Output of a DFT surrogate for known or invented materials (not calculations):

With ML-r²SCAN with HSE06 band edges, we obtain for the point defect N_O in orthorhombic Ba2Sb2O7 [Imma, no. 74] (at the chemical potential limit most favorable to the defect) (remark: further charges may be stable) a formation energy with Fermi level in mid gap of 3.36 eV. Calculations on the point defect Li_i in rhombohedral NiGa32As32 [R3m, no. 160] with an ML model of the study of a defect (r²SCAN, against HSE06's band edges) (remark: further charges may be stable) yield a defect's formation energy in mid-gap, under the growth that favours it of 0.37 eV.